# Learned estimates of DFT results (not simulated directly)

Crystal & Symmetry & System & Functional & Remark & Result \\
\hline
Li2MnSc3O8 & R3 & - & ML-r2SCAN meta-GGA & - & shear modulus of elasticity 65 GPa \\
Al7Zn2In8Ag15Se7S25 & P-1 & - & ML-r2SCAN meta-GGA & - & bulk modulus B$_0$ 56 GPa \\
Ba2BiSbO6 & C2/m & C on Sb's site, in the growth that favours it most & ML-r2SCAN with HSE06 band edges & further charges may be stable & midgap formation energy 2.9 eV \\
KN$_3$(100)/BaZrO$_3$(100) junction & - & - & ML-r2SCAN+rVV10 & this method failed a lab check & work of separation W$_{sep}$ 0.8 J/m^2 \\
AgZnScF$_6$ & P$\bar{3}$1c & - & ML-r2SCAN meta-GGA & - & CBM effective mass 0.6 m_0 \\
Tl3Ba on amorphous HfO2 & - & - & ML-r2SCAN meta-GGA & a learned potential made the glass; this method failed a lab check & effective metal work function 3.4 eV \\
BaRaTe$_2$Br$_6$F$_6$ & P2$_1$/m & - & ML-r2SCAN+rVV10 & - & CBM effective mass 1.8 m_0 \\
CsLi$_2$Bi & P6$_3$/mmc & - & ML-r2SCAN+rVV10 & - & predicted band gap E$_g$ 0.6 eV \\